Estimates for ideal, clean interfaces

surrogate r²SCAN+rVV10 predicts that Ni(001) on Sc-ended ScB2(0001) (aluminium diboride structure) (remark: this method has passed no lab check, and failed one on pairs that react) has a work of separation of 4.49 J m⁻².
surrogate r²SCAN+rVV10 predicts that a film of Ca(001) on V-terminated V₃Si(001) (remark: this method has passed no lab check, and failed one on pairs that react) has a work of separation of 2.01 J m⁻².